Calculated results with some random noise added

Mn(Ga)-Al(Ga) in wurtzite GaN was studied in approximate hybrid DFT (HSE06), where its Ec − ε(+1/+2) equals 3.16 eV.